Predictions of a model fitted to DFT for known or invented materials (not first-principles results)

formula	space group	system	functional	remark	result
amorphous Te60Sr37Fe3 oxide	-	-	ML-r²SCAN	a learned potential made the glass	static k value 14.3
tetragonal CuAl2 (101)/kesterite Cu2ZnSnS4 (100) stack	-	-	ML-r²SCAN+rVV10 with HSE06 band edges	this method failed a lab check	Ec − EF at the interface 0.47 eV
interface of ZnSeTe (Te content 6.25%) with AlAsP (P content 62.5%), pseudomorphic on GaAs(110)	-	-	ML-HSE06 + spin-orbit coupling	this method failed a lab check	VBO (ZnSe0.9375Te0.0625 − AlAs0.375P0.625) -0.15 eV
triclinic C15H10Cl3HgN3O	P-1	-	ML-r²SCAN+rVV10	-	compression modulus 14.9 GPa
a-In–Ge–O (30.8 at.% In, 7.7 at.% Ge and 61.5 at.% O)	-	-	ML-r²SCAN+rVV10	a learned potential made the glass	Young modulus 102 GPa
(211)-oriented cubic silver silicide AgSi surface	Pm-3m	-	ML-PBEsol	-	specific surface energy 0.38 J/m2
GaP	F-43m	C on P's site	ML-r²SCAN with HSE06 band edges	further charges may be stable	(−/0) defect level above the top of the valence band 0.04 eV
Mo impurity in Ni at T = 650 K	-	-	ML-r²SCAN	-	grain boundary segregation free energy -0.28 eV